{"formula": "TaNW (010)", "sg": "Fmm2, #42", "xc": "ML-r2SCAN", "surface energy [J/m2]": 2.72}
{"formula": "Mo3V3Nb2 (001)", "sg": "Immm, #71", "xc": "ML-r2SCAN", "surface energy [J/m2]": 2.71}
{"formula": "Pt4RuNb5", "sg": "P4/mmm, #123", "case": "Vac_Nb^0 defect, Nb-rich conditions", "xc": "ML-r2SCAN", "formation energy [eV]": 2.32}
{"formula": "interface between cobalt aluminide (110) and tugarinovite-structured molybdenum dioxide (010)", "xc": "ML-r2SCAN+rVV10", "remark": "this method failed a lab check", "work of separation [J/m²]": 2.00}
{"formula": "a-As₄₃Ge₈Si₃Se₃₈Te₈", "xc": "an ML model of a learned potential", "density [g/cm³]": 4.33}
{"formula": "interface between molybdenum (110) and spinel-structured zinc gallate (001)", "xc": "ML-r2SCAN+rVV10 with HSE06 band edges", "electron barrier [eV]": 0.58}
{"formula": "NbCoZn2", "sg": "F-43m", "xc": "ML-r2SCAN", "formation energy [eV/atom]": -0.04}
{"formula": "amorphous As18Si33Te25Se24", "xc": "ML-r2SCAN", "remark": "a learned potential made the glass", "static dielectric constant": 9.8}
{"formula": "silicon titanium scandium oxynitride glass (Ti/(Si+Ti+Sc) = 0.1, Sc/(Si+Ti+Sc) = 0.06, N/(N+O) = 0.37)", "xc": "ML-r2SCAN", "remark": "a learned potential made the glass", "predicted gap with tail states [eV]": 2.07}
{"formula": "a-SiO2/a-HfO2 interface with Be–La oxide interlayer (cation ratio 75:25)", "xc": "ML-r2SCAN", "remark": "a learned potential made the glass; this method failed a lab check; the HfO2 is largely crystalline", "threshold shift [V]": -0.168}
{"formula": "amorphous Al61Pb39 oxide", "xc": "ML-r2SCAN with HSE06's shift", "remark": "a learned potential made the glass; this method failed a lab check", "predicted Tauc gap [eV]": 3.51}
{"formula": "Y0.61Hf0.39O1.7 glass", "xc": "ML-r2SCAN", "remark": "a learned potential made the glass", "static dielectric constant": 19.1}
{"formula": "CuZn(110) on Li2O(111) (antifluorite structure)", "xc": "ML-r2SCAN+rVV10 with HSE06 band edges", "electron barrier [eV]": 5.25}
{"formula": "Ba3MgNbIn3Cu3", "sg": "P422", "xc": "ML-r2SCAN", "predicted band gap [eV]": 0.00}
{"formula": "VAl4O7", "sg": "Cmcm, #63", "case": "temperature: 300 K", "xc": "ML-r2SCAN+U", "isotopically pure lattice thermal conductivity [W/(m K)]": 16.1}
{"formula": "KSb0.5Ta0.5O3/yttrium scandate heterojunction, pseudomorphic on SrTiO3(001)", "xc": "an ML model of a dielectric-dependent hybrid with spin–orbit coupling", "remark": "this method failed a lab check", "electron barrier from the first layer into the second [eV]": 1.91}